# Estimates from a network trained on simulations for materials that may not exist

When a bilayer of NbO2Cl is calculated with ML-r²SCAN+rVV10 (remark: this method failed a lab check), the separation work is 0.257 J/m2. When amorphous SiC0.224N0.269 (ρ = 2.488 g/cm³) is calculated with ML-r²SCAN+rVV10 (remark: a learned potential made the glass), the energy of formation ΔE_f is -0.08 eV per atom.